ML-r2SCAN+rVV10 predicts that Cd3BiAs2P in Pnma has a predicted minimum direct band gap of 0.4 eV.